According to ML-HSE06, orthorhombic Fe₃Sc₃Sr₅O₁₄ [Cmc2₁, no. 36] has an estimated bandgap energy of 3.90 eV.
According to ML-HSE06, monoclinic IrNi₂CuO₆ [P2₁/c, no. 14] has an estimated bandgap energy of 0.61 eV.
According to ML-HSE06, trigonal RhInRb₂K₃F₁₂ [P-3, no. 147] has an estimated bandgap energy of 2.43 eV.
According to ML-HSE06, GeTe2 [I-42d] has an estimated bandgap energy of 0.77 eV.